Estimates for ideal, clean interfaces

P4/mmm MnGa(001) on Cmcm ScGe(001) | estimated r²SCAN+rVV10 | work of separation: 2.68 J/m²
CaMg₂Bi₂(0001) (P3̄m1)/LiZnP(110) (F4̄3m) interface | estimated r²SCAN+rVV10 | work of separation: 0.94 J/m²
HfSe₃(101̄) (P2₁/m)/AlGa₃N₄(010) (Cm) [wurtzite (11-20)] interface | estimated r²SCAN+rVV10 | work of separation: 0.51 J/m²
BaPd(010) (Cmcm)/TiH₂(101) (I4/mmm) interface | estimated r²SCAN+rVV10 | work of separation: 0.91 J/m²
Ta₂C(0001) (P3̄m1)/ZrRu(100) (Pm3̄m) interface | estimated r²SCAN+rVV10 | work of separation: 5.48 J/m²
PtSn(101̄1) (P6₃/mmc)/Fe₃Si(100) (Fm3̄m) interface | estimated r²SCAN+rVV10 | work of separation: 3.79 J/m²
Fm-3m Al(111) on Im-3m Ta(110) | estimated r²SCAN+rVV10 | work of separation: 3.82 J/m²
Cs₂TeCl₆(100) (Fm3̄m)/SrMoO₄(001) (I4₁/a) interface | estimated r²SCAN+rVV10 | work of separation: 0.23 J/m²
Pm-3n W(111) on R-3m Cs2O(0001) | estimated r²SCAN+rVV10 (remark: this method failed a lab check: work of separation) | work of separation: 1.34 J/m²
P42/mnm Ti2N(111) on P63/mmc MgMoN2(10-12) | estimated r²SCAN+rVV10 (remark: this method failed a lab check: work of separation) | work of separation: 4.28 J/m²
Pnma TiSi(110) on Pnma Ni2Si(001) | estimated r²SCAN+rVV10 | work of separation: 3.78 J/m²
NbP(001) (I4₁md)/HgF₂(111) (Fm3̄m) interface | estimated r²SCAN+rVV10 (remark: this method failed a lab check: work of separation) | work of separation: 4.03 J/m²
Sr(111)/B-terminated AlB₂(0001) (aluminium diboride structure) interface | estimated r²SCAN+rVV10 (remark: this method has passed no lab check, and failed one on pairs that react) | work of separation: 2.7 J/m²
Li(111) (Im3̄m)/MoO₂(010) (P2₁/c) interface | estimated r²SCAN+rVV10 | work of separation: 2.65 J/m²
HfRu(110) (Pm3̄m)/Se(101̄0) (P3₁21) interface | estimated r²SCAN+rVV10 (remark: this method failed a lab check: work of separation) | work of separation: 2.98 J/m²
Au(111)/ZrO₂(111) (baddeleyite structure) interface | estimated r²SCAN+rVV10 (remark: this method failed a lab check: a work of adhesion's change between two substrates) | work of separation: 0.68 J/m²
Be(0001) on N-ended TaN(0001) (tungsten carbide structure) | estimated r²SCAN+rVV10 (remark: this method has passed no lab check, and failed one on pairs that react) | work of separation: 4.31 J/m²
Al(100) (Fm3̄m)/La₂O₂Se(0001) (P3̄m1) interface | estimated r²SCAN+rVV10 (remark: this method failed a lab check: work of separation) | work of separation: 0.96 J/m²
P-6m2 TaN(10-10) on I23 Bi12SiO20(110) | estimated r²SCAN+rVV10 (remark: this method failed a lab check: work of separation) | work of separation: 1.1 J/m²
SbI₃(0001) (R3̄)/Sm₂O₂S(0001) (P3̄m1) interface | estimated r²SCAN+rVV10 | work of separation: 0.37 J/m²
Fm-3m Ir(100) on Fddd TiGe2(010) | estimated r²SCAN+rVV10 | work of separation: 4.57 J/m²
Fm-3m InTe(100) on P42/mnm CoGa3(001) | estimated r²SCAN+rVV10 | work of separation: 1.41 J/m²
Ti(0001) (P6₃/mmc)/LaMg₂(111) (Fd3̄m) interface | estimated r²SCAN+rVV10 | work of separation: 2.55 J/m²
Mo₃Ga(110) (Pm3̄n)/Ni(111) (Fm3̄m) interface | estimated r²SCAN+rVV10 | work of separation: 4.31 J/m²
Fddd TiSi2(001) on P63/mmc PtSb(10-10) | estimated r²SCAN+rVV10 | work of separation: 1.6 J/m²
NdTe(100) (Fm3̄m)/HfB₁₂(100) (Fm3̄m) interface | estimated r²SCAN+rVV10 | work of separation: 1.95 J/m²
Mo(110)/BaSO₄(100) (baryte structure) interface | estimated r²SCAN+rVV10 (remark: this method failed a lab check: a work of adhesion's change between two substrates) | work of separation: 0.82 J/m²
I4/mmm MoSi2(001) on I4/mmm In(101) | estimated r²SCAN+rVV10 | work of separation: 1.52 J/m²
R-3m Ba3V2O8(01-12) on Immm Li2PdO2(001) | estimated r²SCAN+rVV10 | work of separation: 0.84 J/m²
Pd₃Sn(110) (Pm3̄m)/SmSI(0001) (R3̄m) interface | estimated r²SCAN+rVV10 (remark: this method failed a lab check: work of separation) | work of separation: 0.7 J/m²
CuGaO₂(011̄2) (R3̄m)/Rh₂S₃(100) (Pbcn) interface | estimated r²SCAN+rVV10 | work of separation: 0.86 J/m²
NbSb₂(101̄) (C2/m)/Tm₂O₂S(0001) (P3̄m1) interface | estimated r²SCAN+rVV10 (remark: this method failed a lab check: work of separation) | work of separation: 0.67 J/m²